Neural-network predictions for real and hypothetical materials (not simulated directly)

Within ML-HSE06, a Sc3InO6(1 1 0) slab [Cmc21] (from the bulk band edges) is found to have an ionization potential (IP) of 6.84 eV. Within ML-r2SCAN, a Lu2Mg4VPO12(1 1 0) slab [P-1] (from the bulk band edges) is found to have an ionization potential (IP) of 6.36 eV. a Sr3TaF11(3 1 0) slab [Cmcm] (from the bulk band edges) was studied in ML-HSE06, where its ionization potential (IP) equals 10.23 eV. Within ML-HSE06, a CaBi2O(PO4)2(1 0 0) slab [Pnma] (from the bulk band edges) is found to have an ionization potential (IP) of 7.54 eV.